Estimated by a model fitted to DFT

{"formula": "P21/m molybdenum ditelluride (001) covered by P6/mmm ThNi2(10-10)", "xc": "ML-estimated r2SCAN+rVV10", "interface separation energy [J/m2]": 1.8}
{"formula": "R-3m AgScO2(0001) covered by P42/mnm magnesium fluoride (101)", "xc": "ML-estimated r2SCAN+rVV10", "interface separation energy [J/m2]": 0.4}
{"formula": "Pm-3m MgAu(110) on I4/mcm W2B(001)", "xc": "ML-estimated r2SCAN+rVV10", "interface separation energy [J/m2]": 3.3}
{"formula": "Cmce phosphorus(010) covered by Fm-3m tantalum nitride (100)", "xc": "ML-estimated r2SCAN+rVV10", "remark": "this method failed a lab check: work of separation", "interface separation energy [J/m2]": 1.4}
{"formula": "Fm-3m Co2MnSn(110) covered by P63/mmc nickel arsenide (10-10)", "xc": "ML-estimated r2SCAN+rVV10", "interface separation energy [J/m2]": 2.3}
{"formula": "Pnma ZrPtGe(100) covered by P-62m Pd2Ge(10-10)", "xc": "ML-estimated r2SCAN+rVV10", "interface separation energy [J/m2]": 3.8}
{"formula": "F-43m copper(I) iodide (100) covered by Pnma germanium monosulfide (100)", "xc": "ML-estimated r2SCAN+rVV10", "interface separation energy [J/m2]": 0.4}
{"formula": "Pbcn dimolybdenum carbide (010) covered by Im-3m molybdenum(100)", "xc": "ML-estimated r2SCAN+rVV10", "interface separation energy [J/m2]": 4.9}
{"formula": "P-3m1 HfS2(0001) on P-3m1 CaMg2Sb2(0001)", "xc": "ML-estimated r2SCAN+rVV10", "interface separation energy [J/m2]": 0.5}
{"formula": "P-62m CaAgAs(10-10) covered by P63/mmc thulium(10-11)", "xc": "ML-estimated r2SCAN+rVV10", "remark": "this method failed a lab check: work of separation", "interface separation energy [J/m2]": 2.5}
{"formula": "Fm-3m barium magnesium tungstate (100) covered by P42/mnm zinc antimonate (100)", "xc": "ML-estimated r2SCAN+rVV10", "interface separation energy [J/m2]": 0.9}
{"formula": "Pmmn Ag3Sn(001) covered by Fm-3m yttrium dihydride (111)", "xc": "ML-estimated r2SCAN+rVV10", "interface separation energy [J/m2]": 1.4}
{"formula": "Pnma platinum monogermanide (001) covered by P63/mmc AuSn(0001)", "xc": "ML-estimated r2SCAN+rVV10", "interface separation energy [J/m2]": 1.8}
{"formula": "Pna21 cadmium diphosphide (110) covered by P63/mmc ruthenium(10-11)", "xc": "ML-estimated r2SCAN+rVV10", "remark": "this method failed a lab check: work of separation", "interface separation energy [J/m2]": 2.8}
{"formula": "Pm-3m thorium monotelluride (110) covered by I4/mcm cobalt distannide (100)", "xc": "ML-estimated r2SCAN+rVV10", "interface separation energy [J/m2]": 1.7}
{"formula": "P63mc beryllium oxide (10-10) covered by I4/mmm hafnium dihydride (101)", "xc": "ML-estimated r2SCAN+rVV10", "remark": "this method failed a lab check: work of separation", "interface separation energy [J/m2]": 0.8}
{"formula": "Pm-3m NiAl(110) on Pm-3m YPt3(111)", "xc": "ML-estimated r2SCAN+rVV10", "interface separation energy [J/m2]": 3.4}
{"formula": "P4/mmm MnPd(101) covered by P63/mcm Zr5Si3(10-10)", "xc": "ML-estimated r2SCAN+rVV10", "interface separation energy [J/m2]": 3.5}
{"formula": "P4/nmm lanthanum oxybromide (001) covered by Fm-3m silver(111)", "xc": "ML-estimated r2SCAN+rVV10", "remark": "this method failed a lab check: work of separation", "interface separation energy [J/m2]": 0.4}
{"formula": "P6/mmm LaZn5(10-10) on I4/mmm NbGa3(112)", "xc": "ML-estimated r2SCAN+rVV10", "interface separation energy [J/m2]": 2.4}
{"formula": "P-3m1 titanium disulfide (0001) covered by P6/mmm ThIr5(0001)", "xc": "ML-estimated r2SCAN+rVV10", "remark": "this method failed a lab check: work of separation", "interface separation energy [J/m2]": 2.2}
{"formula": "I41md niobium phosphide (001) covered by C2/c Cu6Sn5(110)", "xc": "ML-estimated r2SCAN+rVV10", "interface separation energy [J/m2]": 3.3}
{"formula": "R3m nickel(II) sulfide (02-21) covered by P42/mnm molybdenum dioxide (100)", "xc": "ML-estimated r2SCAN+rVV10", "interface separation energy [J/m2]": 0.7}
{"formula": "Pm-3m TiTc(110) on Fm-3m NaCl(100)", "xc": "ML-estimated r2SCAN+rVV10", "remark": "this method failed a lab check: work of separation", "interface separation energy [J/m2]": 0.3}
{"formula": "R-3m Ge4As2Te7(0001) covered by Cmcm calcium sulfate (100)", "xc": "ML-estimated r2SCAN+rVV10", "interface separation energy [J/m2]": 0.2}
{"formula": "Fm-3m lanthanum monosulfide (100) covered by P4/mcc tantalum tetratelluride (100)", "xc": "ML-estimated r2SCAN+rVV10", "interface separation energy [J/m2]": 1.2}
{"formula": "Pm-3m Ti3AlN(110) covered by Pnma Ru2Si(010)", "xc": "ML-estimated r2SCAN+rVV10", "interface separation energy [J/m2]": 5}
{"formula": "P21/c BaO2H2(001) covered by Fm-3m indium monotelluride (111)", "xc": "ML-estimated r2SCAN+rVV10", "remark": "this method failed a lab check: work of separation", "interface separation energy [J/m2]": 0.4}
{"formula": "I41md NbP(001) on P21/c NdPO4(010)", "xc": "ML-estimated r2SCAN+rVV10", "remark": "this method failed a lab check: work of separation", "interface separation energy [J/m2]": 1.5}
{"formula": "Fm-3m lead telluride (100) covered by I4/mcm titanium diantimonide (101)", "xc": "ML-estimated r2SCAN+rVV10", "remark": "this method failed a lab check: work of separation", "interface separation energy [J/m2]": 0.8}
{"formula": "R-3m GST124(0001) covered by P6422 tantalum disilicide (0001)", "xc": "ML-estimated r2SCAN+rVV10", "remark": "this method failed a lab check: work of separation", "interface separation energy [J/m2]": 1}
{"formula": "Fm-3m terbium nitride (100) covered by Cmcm hafnium pentatelluride (010)", "xc": "ML-estimated r2SCAN+rVV10", "remark": "this method failed a lab check: work of separation", "interface separation energy [J/m2]": 0.5}